Calculated results with some random noise added

{"compound": "2H-aluminum nitride", "system": "Sc_{Al}-Be_{Al} complex", "method": "approximate HSE06", "acceptor ionization energy (0/-1) [eV]": 0.88}
{"compound": "monoclinic gallium oxide", "system": "N_{O}-Ge_{Ga} complex", "method": "approximate HSE06", "binding energy Eb for Ge_{Ga}^{•} + N_{O}′ → (Ge_{Ga}-N_{O})^{×} (positive means attraction) [eV]": 1.14}
{"compound": "2H-tungsten disulfide", "system": "Mo_{W}-Cl_{S} complex", "method": "approximate HSE06", "binding energy Eb for Cl_{S}^{×} + Mo_{W}^{×} → (Cl_{S}-Mo_{W})^{×} (positive means attraction) [eV]": 0.17}
{"compound": "2H-tungsten diselenide", "space_group": "P63/mmc, no. 194", "system": "V_{W}-V_{W} complex", "method": "approximate HSE06", "remark": "v_W–v_W(-3) may not be converged", "(-2/-3) defect level above the top of the valence band [eV]": 1.16}
{"compound": "monoclinic hafnium oxide", "system": "Sn_{Hf}-Al_{Hf} complex", "method": "approximate HSE06", "(-1/-3) defect level above the top of the valence band [eV]": 4.51}
{"compound": "theta-Al2O3", "space_group": "C2/m", "system": "vacancy of Al next to a vacancy of O", "method": "approximate HSE06", "binding energy Eb for V_{Al}′ + V_{O}^{••} → (V_{Al}-V_{O})^{•} (positive means attraction) [eV]": 2.78}
{"compound": "bixbyite In2O3", "space_group": "Ia-3", "system": "vacancy of In next to a vacancy of O", "method": "approximate HSE06", "remark": "the host may rearrange around v_In–v_O(+2)", "binding energy Eb for EF = Ev + Eg/2 (positive means attraction) [eV]": 1.51}
{"compound": "hafnon (hafnium silicate)", "system": "V_{Hf}-P_{Si} complex", "method": "approximate HSE06", "remark": "the host may rearrange around P_Si–v_Hf(+1); P_Si–v_Hf can rearrange into a lower defect", "(+1/-1) defect level below the bottom of the conduction band [eV]": 6.06}
{"compound": "4H-silicon carbide", "system": "F_{i}-C_{i} complex", "method": "approximate HSE06", "binding energy Eb for C_{i}^{×} + F_{i}′ → (C_{i}-F_{i})′ (positive means attraction) [eV]": 0.58}
{"compound": "InGaZnO4", "space_group": "P2/m", "system": "W on In's site next to a vacancy of Zn, an ordered alloy", "method": "approximate HSE06", "remark": "the host may rearrange around v_Zn(0)", "binding energy Eb for neutral pair from neutral constituents (positive means attraction) [eV]": 5.11}
{"compound": "diamond-cubic Ge", "space_group": "Fd-3m", "system": "vacancy of Ge next to a vacancy of Ge", "method": "approximate HSE06", "(-2/-3) defect level above the top of the valence band [eV]": 0.79}
{"compound": "C-type yttrium oxide", "system": "Si_{Y}-Hf_{Y} complex", "method": "approximate HSE06", "binding energy Eb for neutral pair from neutral constituents (positive means attraction) [eV]": 0.84}
{"compound": "ZB gallium arsenide", "system": "V_{As}-Zn_{Ga} complex", "method": "approximate HSE06", "(+2/0) defect level above the top of the valence band [eV]": 0.04}
{"compound": "monoclinic ZrO2", "space_group": "P21/c", "system": "Ga on Zr's site next to Nb on Zr's site", "method": "approximate HSE06", "(0/-1) defect level below the bottom of the conduction band [eV]": 1.05}
{"compound": "cubic diamond (carbon)", "system": "Si_{C}-Al_{C} complex", "method": "approximate HSE06", "(0/-1) defect level below the bottom of the conduction band [eV]": 2.05}
{"compound": "α-gallium nitride", "system": "Li_{Ga}-F_{N} complex", "method": "approximate HSE06", "binding energy Eb for F_{N}^{••} + Li_{Ga}′′ → (F_{N}-Li_{Ga})^{×} (positive means attraction) [eV]": 2.57}